crystal & symmetry & case & method & result \\
\hline
trigonal BiF3 & - & - & ML-r2SCAN meta-GGA & vibrational free energy at 600 K -132 meV atom⁻¹ \\
Ti5Co6In & Immm & - & ML-r2SCAN meta-GGA & ρ × λ (best axis) 21.1 ×10⁻¹⁶ Ω m² \\
PbS & Fm-3m & neutral sulfur vacancy, S-rich & ML-r2SCAN+rVV10 & ΔM_net 0.00 μB \\
V2Rh3Pt4 & C2/m & - & ML-r2SCAN meta-GGA & atomic volume 14.2 Å^3/atom \\